Approximate values from a learned model for known or invented materials:

formula & symmetry & method & estimated lowest direct bandgap [eV] \\
\hline
BH₁₀C₆NO₂F₂ & P1̄ & ML-r2SCAN+rVV10 & 4.0 \\
silver chromium rhodium oxide (AgCr₂RhO₈) & C2/m & ML-r2SCAN meta-GGA & 0.8 \\
Rb₅ClF₄ & C2/m & ML-r2SCAN+rVV10 & 5.7 \\
rubidium potassium gallium arsenide (RbK₂GaAs₂) & Cmce & ML-HSE06 hybrid DFT & 1.3 \\
CaV₄SiAg₂SnS₁₂ & C222 & ML-HSE06 hybrid DFT & 1.6 \\
silver magnesium gallium selenide (AgMgGaSe₃) & Cm & ML-GW (G0W0@r2SCAN) & 1.6 \\
rubidium calcium yttrium chloride (RbCaYCl₆) & P3̄1c & ML-HSE06 hybrid DFT & 6.9 \\
Ca4N2HBr & R-3m & ML-HSE06 hybrid DFT & 3.4 \\
RbYbSiS₄ & P2₁ & ML-r2SCAN meta-GGA & 0.4 \\
BaRaCs₂S₂F₂ & P4mm & ML-HSE06 hybrid DFT & 3.7 \\
AgZnBS₃ & Cm & ML-GW (G0W0@r2SCAN) & 3.3 \\
YScAl₂O₃N₂ & Cmcm & ML-HSE06 hybrid DFT & 3.8 \\
lithium tin aluminum telluride (LiSnAlTe₃) & P2₁2₁2 & ML-HSE06+D3 & 1.8 \\
C₁₄H₁₀FNO₂ & P1̄ & ML-HSE06 hybrid DFT & 3.3 \\
dipotassium hexachloropalladate & Fm3̄m & ML-HSE06 hybrid DFT & 2.3 \\
ordered CsI₀.₈Cl₀.₂ & Immm & ML-r2SCAN+rVV10 & 4.4 \\